Calculated results with some random noise added

compound, case, theory, remark, thermodynamic charge transition level (-2/-4) from the valence band [eV]
m-HfO2, extra N atom between lattice sites and an extra H atom between lattice sites on neighbouring sites, approximate HSE06, H_i–N_i(-2) can rearrange into a lower defect; the host may rearrange around H_i–N_i(-2); the host may rearrange around H_i–N_i(-4); H_i–N_i(-4) may not be converged; H_i–N_i can rearrange into a lower defect, 4.84